Surrogate-model predictions

With ML-predicted HSE06 hybrid DFT, we obtain for the (Al_Ga–Ti_Ga) defect complex in 3C-gallium(III) phosphide a binding energy E_b (Al_Ga⁰ + Ti_Ga⁺ → (Al_Ga-Ti_Ga)⁺, positive = bound) of 0 eV.
Calculations on cobalt-vacancy-assisted migration of cobalt-site sodium in hexagonal cobalt (Co) (space group P6_3/mmc, no. 194) (hcp) with ML-estimated r2SCAN meta-GGA yield a migration barrier of 1.3 eV.
Calculations on the (Mg_Ti–Te_O) defect complex in tetragonal STO (space group I4/mcm, no. 140) with ML-estimated HSE06 hybrid DFT yield a binding energy E_b (Mg_Ti²⁻ + Te_O⁶⁺ → (Mg_Ti-Te_O)⁴⁺, positive = bound) of 1.4 eV.
With ML-predicted HSE06 hybrid DFT, we obtain for the (C_Zr–V_Zr) defect complex in monoclinic zirconium dioxide (space group P2_1/c, no. 14) a binding energy E_b (C_Zr⁺ + V_Zr⁰ → (C_Zr-V_Zr)⁺, positive = bound) of 1.1 eV.